Estimates for ideal, clean interfaces

Task: estimate the ML-estimated r2SCAN+rVV10 result for Au(111)/YB2(11-20).
Answer: interfacial work of separation 2.86 J/m²

Task: estimate the ML-estimated r2SCAN+rVV10 result for Fm-3m Cu(100) on Pmn21 Cu2CdSiS4(110) (remark: this method failed a lab check: work of separation).
Answer: interfacial work of separation 1.08 J/m²

Task: estimate the ML-estimated r2SCAN+rVV10 result for P6322 Ni3N(10-11) on Pnma Mg2SiO4(100) (remark: this method failed a lab check: work of separation).
Answer: interfacial work of separation 1.63 J/m²

Task: estimate the ML-estimated r2SCAN+rVV10 result for the RuAl(110)/AlF3(10−10) interface (remark: this method failed a lab check: a work of adhesion's change between two substrates).
Answer: interfacial work of separation 0.98 J/m²

Q: What does ML-estimated r2SCAN+rVV10 give for NdPt2(110)/TiC(100)?
A: The interfacial work of separation is 2.56 J/m².

Q: What does ML-estimated r2SCAN+rVV10 give for LiZn(110)/Sc2S3(001) (remark: this method failed a lab check: work of separation)?
A: The interfacial work of separation is 1.26 J/m².

Task: estimate the ML-estimated r2SCAN+rVV10 result for Ru(10-11)/TbMg(100).
Answer: interfacial work of separation 3.96 J/m²

Task: estimate the ML-estimated r2SCAN+rVV10 result for VIr3(110)/Nb3Sn(110).
Answer: interfacial work of separation 5.93 J/m²

Task: estimate the ML-estimated r2SCAN+rVV10 result for the Co(0001)/ScN(001) interface (remark: this method failed its lab check).
Answer: interfacial work of separation 1.94 J/m²

Task: estimate the ML-estimated r2SCAN+rVV10 result for CaO2(001)/hexagonal BN(0001).
Answer: interfacial work of separation 0.36 J/m²

Task: estimate the ML-estimated r2SCAN+rVV10 result for SrPd5(10-10)/tetragonal YSi2(001).
Answer: interfacial work of separation 4.06 J/m²

Q: What does ML-estimated r2SCAN+rVV10 give for CoAl(110)/NaCl(110) (remark: this method failed a lab check: work of separation)?
A: The interfacial work of separation is 0.58 J/m².

Q: What does ML-estimated r2SCAN+rVV10 give for Pm-3m HfRu(100) on P6/mmm YSi2(10-10)?
A: The interfacial work of separation is 4.46 J/m².

Q: What does ML-estimated r2SCAN+rVV10 give for NiPS3(001)/OsP2(001)?
A: The interfacial work of separation is 0.87 J/m².

Q: What does ML-estimated r2SCAN+rVV10 give for Sr2Nb2O7(010)/ZnSe(110)?
A: The interfacial work of separation is 0.77 J/m².

Q: What does ML-estimated r2SCAN+rVV10 give for TiSe(10-10)/MgAl2C2(0001) (remark: this method failed a lab check: work of separation)?
A: The interfacial work of separation is 0.54 J/m².

Q: What does ML-estimated r2SCAN+rVV10 give for Pm-3m SrTl(111) on P21/c MoO2(010)?
A: The interfacial work of separation is 1.91 J/m².

Q: What does ML-estimated r2SCAN+rVV10 give for the Mo(110)/Ni2B(112) interface (remark: this method has passed no lab check, and failed one on pairs that react)?
A: The interfacial work of separation is 4.94 J/m².

Task: estimate the ML-estimated r2SCAN+rVV10 result for Pm-3m CoGa(110) on Fm-3m Ni(100).
Answer: interfacial work of separation 3.99 J/m²

Q: What does ML-estimated r2SCAN+rVV10 give for Ba3SnO(100)/YSb(100)?
A: The interfacial work of separation is 0.96 J/m².

Task: estimate the ML-estimated r2SCAN+rVV10 result for Pm-3m YMg(110) on R-3m Ba3Nb2O8(0001) (remark: this method failed a lab check: work of separation).
Answer: interfacial work of separation 0.98 J/m²

Q: What does ML-estimated r2SCAN+rVV10 give for TaC(100)/Ta2C(10-10)?
A: The interfacial work of separation is 4.86 J/m².

Task: estimate the ML-estimated r2SCAN+rVV10 result for the Rh(111)/IrSi(011) interface (remark: this method has passed no lab check, and failed one on pairs that react).
Answer: interfacial work of separation 3.97 J/m²

Task: estimate the ML-estimated r2SCAN+rVV10 result for body-centered cubic W(110)/PtGe(101).
Answer: interfacial work of separation 3.94 J/m²

Q: What does ML-estimated r2SCAN+rVV10 give for Nb4N5(001)/RuO2(100)?
A: The interfacial work of separation is 3.08 J/m².

Q: What does ML-estimated r2SCAN+rVV10 give for Cr3C(001)/ZrH2(112)?
A: The interfacial work of separation is 3.76 J/m².

Q: What does ML-estimated r2SCAN+rVV10 give for KLaTe2(0001)/cubic GaN(110)?
A: The interfacial work of separation is 0.37 J/m².

Task: estimate the ML-estimated r2SCAN+rVV10 result for Ir(110)/YSi(111).
Answer: interfacial work of separation 4.36 J/m²

Task: estimate the ML-estimated r2SCAN+rVV10 result for Pt5Se4(001)/Sc2Si2O7(010) (remark: this method failed a lab check: work of separation).
Answer: interfacial work of separation 0.65 J/m²

Task: estimate the ML-estimated r2SCAN+rVV10 result for CaMg2N2(0001)/RbDyO2(0001).
Answer: interfacial work of separation 0.26 J/m²

Q: What does ML-estimated r2SCAN+rVV10 give for Cu2ZnGeTe4(001)/MgO(100)?
A: The interfacial work of separation is 0.61 J/m².

Task: estimate the ML-estimated r2SCAN+rVV10 result for V3Ge(110)/RbCl(100) (remark: this method failed a lab check: work of separation).
Answer: interfacial work of separation 0.57 J/m²